Approximate values: calculated results with some random noise added.

Checked the approximate HSE06 metastable transition level ε(-1/-2) measured down from the CBM for substitutional Al on the Si site adjacent to interstitial H in HfSiO4 (#141) and got 3.48 eV.
Note that the approximate HSE06 binding energy E_b (energy released on pairing) for neutral pair from neutral constituents for N on O's site next to Sc on Hf's site in HfO2 (Pca21) is 1.9 eV.
Applied to a vertical WTe2/WS2 heterostructure of monolayers (remark: this method failed a lab check: barrier for holes), approximate r2SCAN+rVV10 with HSE06 band edges gives the VBO (WS2 − WTe2) as -0.94 eV.
Evaluating the transition level ε(0/-1) measured down from the CBM for Li on Mg's site next to Ti on Mg's site in MgO (Fm-3m) with approximate HSE06 gives about 0.7 eV.
As for a MgS0.625Te0.375/Cd0.8125Mg0.1875S heterostructure grown on InP(001), the VBO (MgS0.625Te0.375 − Cd0.8125Mg0.1875S) with approximate HSE06 with spin–orbit coupling comes out at about 0.65 eV.
Our approximate r2SCAN with HSE06 band edges estimate of the p-type Schottky barrier height for Ru3Lu in contact with a-ZrO2 (remark: a learned potential made the glass; doubtful) is about 3.99 eV.
What does approximate HSE06 give for the transition level ε(+3/+1) measured from the VBM of B on the N site adjacent to substitutional C on the N site in hexagonal BN (remark: B_N–C_N(+3) may not be converged)? 0.2 eV.
For Nb on AlP(110) (remark: this method failed a lab check: a barrier's change between two contacts on one III–V crystal; this method failed a lab check: a barrier's change between two nitrides or other such compounds on Si or Ge), the approximate r2SCAN with HSE06 band edges n-type Schottky barrier height is about 0.51 eV.
Result for Mo0.75W0.25S2 on WS2, approximate r2SCAN+rVV10 with HSE06 band edges level, CBO (Mo0.75W0.25S2 − WS2): about -0.2 eV.
At the approximate HSE06 level, the metastable transition level ε(+5/+4) measured from the VBM for substitutional S on the O site in monoclinic HfO2 is 0.42 eV.
The E_seg (from bulk Si) for Al in place of Ge or Si at the interface of Ge on Si(111) (1.95×10¹⁴ per cm²), according to approximate HSE06, is -0.64 eV.
The approximate r²SCAN number for the energy of segregation to the interface from within AlAs of Cu_i at the AlAs/GaAs(001) heterointerface (areal density 0.78 × 10¹⁴ cm⁻²) is about 0.02 eV.
Turning to orthorhombic PbZrO3 (001) with a rhombohedral PtCoO2 (01-12) overlayer (remark: this method failed a lab check: a barrier's change between two metals on one substrate), the approximate r2SCAN+rVV10 with HSE06 band edges p-type Schottky barrier height amounts to 1.77 eV.
The approximate r²SCAN result for the energy of segregation to the interface from within In0.25Ga0.75As of Cd in place of Ga or In at the interface of In0.25Ga0.75As on GaAs(001) (0.78×10¹⁴ per cm²) is 0.12 eV.
